A fitted model's guesses for known or invented materials

A neutral nitrogen vacancy in W2Sr3N6 (space group No. 139) (N-rich) was studied in ML-r²SCAN, where its defect formation energy equals 1.24 eV.
Sc5LuBa4O14 (space group No. 2) (evaluated at temperature T = 300 K) was studied in ML-r²SCAN, where its isotopically pure lattice thermal conductivity equals 3.00 W/(m K).
Within ML-RPBE, the (110) surface of TeMo2 (space group I4/mmm) is found to have an adsorption energy of H by RPBE of -0.15 eV.
Within ML-r²SCAN, a dilute solid solution of copper in bcc Ca is found to have a heat of solution from its element of 0.72 eV.